Predictions of a model fitted to DFT for real and hypothetical materials

ML-r2SCAN shifted to the HSE06 gap gives MgAl2S4 (P-42m) a n (E ∥ c, λ = 589 nm) of 2.2.